Neural-network predictions for known or invented materials (not first-principles results)

Task: estimate the ML-r²SCAN result for MnZn6 [Cmcm].
Answer: Debye characteristic temperature from the first moment of the phonon spectrum 269 K

Q: What does ML-r²SCAN give for VNiC2 [P4/nmm, No. 129]?
A: The Debye characteristic temperature from the first moment of the phonon spectrum is 823 K.

Q: What does ML-r²SCAN+rVV10 give for LaB4O6(OH)3 [P-1]?
A: The Debye characteristic temperature from the first moment of the phonon spectrum is 1560 K.

Q: What does ML-r²SCAN give for Cu10Si5Te3Pd2Se14 [P1, No. 1]?
A: The Debye characteristic temperature from the first moment of the phonon spectrum is 320 K.